Surrogate-model predictions

We ran ML-predicted r²SCAN+rVV10 on Be(0001) on MoN(10−10) (remark: this method has passed no lab check, and failed one on pairs that react) and found that its W_sep is 2.66 J/m^2.

When TaB₂(10-11) [P6/mmm] with a FeNi₃(111) [Pm-3m] overlayer is calculated with ML-predicted r²SCAN+rVV10, the W_sep is 4.33 J/m^2.

When V₃Ge(110) [Pm-3n] with a TmMg(110) [Pm-3m] overlayer is calculated with ML-predicted r²SCAN+rVV10, the W_sep is 3.12 J/m^2.

When Bi₂MgO₆(100) [P4₂/mnm] with a Cu(100) [Fm-3m] overlayer is calculated with ML-predicted r²SCAN+rVV10 (remark: this method failed a lab check: work of separation), the W_sep is 3.05 J/m^2.

We ran ML-predicted r²SCAN+rVV10 on Pm-3m HoRh(110) on Fm-3m LaBi(100) and found that its W_sep is 1.64 J/m^2.

We ran ML-predicted r²SCAN+rVV10 on AlInP₂(100) [P-4m2] [zincblende (110)] with a MoSe₂(0001) [P6₃/mmc] overlayer and found that its W_sep is 0.3 J/m^2.

We ran ML-predicted r²SCAN+rVV10 on I4/mmm In(001) on Cmc21 Ca3Ti2O7(100) (remark: this method failed a lab check: work of separation) and found that its W_sep is 0.69 J/m^2.

We ran ML-predicted r²SCAN+rVV10 on CaCN₂(01-12) [R-3m] with a RbI(100) [Fm-3m] overlayer and found that its W_sep is 0.26 J/m^2.

We ran ML-predicted r²SCAN+rVV10 on PtGe₂(010) [Pnnm] with a Ta₂Se(001) [P4/nmm] overlayer and found that its W_sep is 0.59 J/m^2.

When Pb(001) on Ta-terminated Ta₂N(0001) is calculated with ML-predicted r²SCAN+rVV10 (remark: this method has passed no lab check, and failed one on pairs that react), the W_sep is 2.56 J/m^2.

When YSF(0001) [P6₃/mmc] with a Bi(0001) [R-3m] overlayer is calculated with ML-predicted r²SCAN+rVV10 (remark: this method failed a lab check: work of separation), the W_sep is 0.29 J/m^2.

We ran ML-predicted r²SCAN+rVV10 on ScSb(100) [Fm-3m] with an Ag(100) [Fm-3m] overlayer and found that its W_sep is 1.67 J/m^2.

When MoO₂(10-1) [P2₁/c] with an YPd₃(111) [Pm-3m] overlayer is calculated with ML-predicted r²SCAN+rVV10, the W_sep is 2.04 J/m^2.

When Cr₅B₃(112) [I4/mcm] with a FeRh(100) [Pm-3m] overlayer is calculated with ML-predicted r²SCAN+rVV10, the W_sep is 5.36 J/m^2.

We ran ML-predicted r²SCAN+rVV10 on PtS(112) [P4₂/mmc] with a TiO₂(101) [I4₁/amd] overlayer and found that its W_sep is 0.87 J/m^2.

When Pm-3m MgPd(100) on Fm-3m Rh(111) is calculated with ML-predicted r²SCAN+rVV10, the W_sep is 3.45 J/m^2.

We ran ML-predicted r²SCAN+rVV10 on ErMg(111) [Pm-3m] with a Mo₅Si₃(101) [I4/mcm] overlayer and found that its W_sep is 3.36 J/m^2.

We ran ML-predicted r²SCAN+rVV10 on SrZrO₃(001) [Pnma] with a Cu₃TaTe₄(110) [P-43m] overlayer and found that its W_sep is 0.79 J/m^2.

We ran ML-predicted r²SCAN+rVV10 on CuCl(111)A [F-43m] with a Si₃N₄(0001) [P6₃/m] overlayer and found that its W_sep is 1.33 J/m^2.

When MoO₂(100) [P2₁/c] with a V₂AlC(0001) [P6₃/mmc] overlayer is calculated with ML-predicted r²SCAN+rVV10, the W_sep is 3.75 J/m^2.

We ran ML-predicted r²SCAN+rVV10 on P4/mmm TiAl(001) on P63/mcm Y5Ge3(0001) and found that its W_sep is 2.95 J/m^2.

When PbBrF(001) [P4/nmm] with a TaAs(001) [I4₁md] overlayer is calculated with ML-predicted r²SCAN+rVV10 (remark: this method failed a lab check: work of separation), the W_sep is 1.56 J/m^2.

When Sr₃P₄(010) [Fdd2] with a TiRe(110) [Pm-3m] overlayer is calculated with ML-predicted r²SCAN+rVV10 (remark: this method failed a lab check: work of separation), the W_sep is 2.47 J/m^2.

When TaTe₂(20-1) [C2/m] with a Hf₂Te(100) [C2/m] overlayer is calculated with ML-predicted r²SCAN+rVV10, the W_sep is 1.15 J/m^2.

When Al(001) on MgTiO₃(10−14) is calculated with ML-predicted r²SCAN+rVV10 (remark: this method failed a lab check: a work of adhesion's change between two substrates), the W_sep is 1 J/m^2.

We ran ML-predicted r²SCAN+rVV10 on Mg₂Sn(111) [Fm-3m] with a ScSi(010) [Cmcm] overlayer (remark: this method failed a lab check: work of separation) and found that its W_sep is 1.44 J/m^2.

We ran ML-predicted r²SCAN+rVV10 on I-4 ZnIn2Te4(100) on P4/nmm BaHCl(001) and found that its W_sep is 0.21 J/m^2.

When MgAu(110) [Pm-3m] with a Zr₅Al₃C(10-10) [P6₃/mcm] overlayer is calculated with ML-predicted r²SCAN+rVV10, the W_sep is 2.67 J/m^2.

We ran ML-predicted r²SCAN+rVV10 on Bi₂SiO₅(100) [Cmc2₁] with a BaSrTi₂O₆(100) [I4mm] [perovskite (110)] overlayer and found that its W_sep is 1.34 J/m^2.

When P63/mmc Zr(0001) on P-6m2 LiPd(0001) is calculated with ML-predicted r²SCAN+rVV10, the W_sep is 4.07 J/m^2.

We ran ML-predicted r²SCAN+rVV10 on ZnTe(110) [F-43m] with a La₂Hf₂O₇(110) [Fd-3m] overlayer and found that its W_sep is 0.44 J/m^2.

When Sr(001) on NbO(110) (niobium monoxide structure) is calculated with ML-predicted r²SCAN+rVV10 (remark: this method has passed no lab check, and failed one on pairs that react), the W_sep is 1.72 J/m^2.